Neural-network predictions for real and hypothetical materials (not simulated directly):

With ML-HSE06, of the electrons alone, at long wavelengths, we obtain for TiSn2GeO6 in R3m a refractive index (RI) of 2.34.
Calculations on PbSnTeSe in No. 160 with ML-HSE06+D3, of the electrons alone, at long wavelengths yield a refractive index (RI) of 4.56.
Calculations on Y3CuGeS7 in No. 173 with ML-DFT-HSE06 yield a refractive index (RI) of 2.58.
With ML-DFT-HSE06, we obtain for BaCo2(VO4)2 in No. 148 a refractive index (RI) of 2.02.
With ML-DFT-HSE06, we obtain for Zn2HfGeO6 in No. 11 a refractive index (RI) of 1.99.
Calculations on the radium tin oxide RaSn2O5 in No. 62 with ML-r²SCANh, of the electrons alone, at long wavelengths yield a refractive index (RI) of 1.91.
Calculations on Sr4Y4Cr2CdSe14 in No. 166 with ML-DFT-HSE06 yield a refractive index (RI) of 2.49.
With ML-HSE06, of the electrons alone, at long wavelengths, we obtain for Sr2ZrTa2WO12 in No. 143 a refractive index (RI) of 1.91.
Calculations on barium metaniobate in No. 2 with ML-DFT-HSE06 yield a refractive index (RI) of 1.98.
With ML-r²SCAN and r²SCAN+rVV10, we obtain for Th2H2TeSe2 in R-3m a refractive index (RI) of 2.76.
With ML-HSE06, on the structure from r²SCAN+U, of the electrons alone, at long wavelengths, we obtain for the thallium bismuth fluoride TlBiF4 in No. 11 a refractive index (RI) of 1.82.
Calculations on As2Te2Se in No. 160 with ML-DFT-HSE06 yield a refractive index (RI) of 5.37.
With ML-r²SCAN, of the electrons alone, at long wavelengths, we obtain for the lead fluoride Pb3F4 in No. 55 a refractive index (RI) of 2.01.
With ML-r²SCAN, of the electrons alone, at long wavelengths, we obtain for the lanthanum aluminum arsenide LaAlAs2 in No. 36 a refractive index (RI) of 3.41.
With ML-DFT-HSE06, we obtain for strontium titanate in No. 62 a refractive index (RI) of 2.25.
With ML-r²SCANh, of the electrons alone, at long wavelengths, we obtain for BaMg2V2O8 in R-3 a refractive index (RI) of 1.85.
With ML-DFT-r2SCAN, we obtain for Na2Be2In6SnS14 in No. 1 a refractive index (RI) of 2.26.
Calculations on SbICl2 in No. 2 with ML-r²SCAN and r²SCAN+rVV10 yield a refractive index (RI) of 2.13.
Calculations on cesium strontium fluoride in No. 221 with ML-DFT-HSE06 yield a refractive index (RI) of 1.447.
With ML-DFT-r2SCAN, we obtain for CaAlBO4 in No. 82 a refractive index (RI) of 1.648.
Calculations on Y6MoSe6O6 in No. 87 with ML-DFT-r2SCAN yield a refractive index (RI) of 3.03.
Calculations on the calcium silver telluride CaAg2Te2 in No. 164 with ML-DFT-HSE06 yield a refractive index (RI) of 2.76.
With ML-DFT-r2SCAN, we obtain for YLaCu2O2Se2 in No. 99 a refractive index (RI) of 2.68.
With ML-PBEsol+U, of the electrons alone, at long wavelengths, we obtain for CaCrAs2O7 in No. 2 a refractive index (RI) of 1.93.
Calculations on the beryllium mercury oxide Be2HgO5 in No. 2 with ML-r²SCAN+U and HSE06 yield a refractive index (RI) of 1.87.
With ML-DFT-HSE06, we obtain for BaSrNbAlO6 in No. 194 a refractive index (RI) of 2.01.
With ML-DFT-HSE06, we obtain for SmSF in No. 129 a refractive index (RI) of 2.28.
With ML-DFT-r2SCAN, we obtain for the strontium titanium tin oxide Sr2TiSnO6 in No. 14 a refractive index (RI) of 2.13.
With ML-r²SCANh, of the electrons alone, at long wavelengths, we obtain for ZnTiO3 in Pmmn a refractive index (RI) of 2.21.
Calculations on Rb5Fe3P6 in I-42d with ML-DFT-HSE06 yield a refractive index (RI) of 2.71.
With ML-r²SCAN, of the electrons alone, at long wavelengths, we obtain for Mg7ZnSi16O40 in P2 a refractive index (RI) of 1.558.
Calculations on Zn6Sb2C3N6 in No. 62 with ML-DFT-HSE06 yield a refractive index (RI) of 2.36.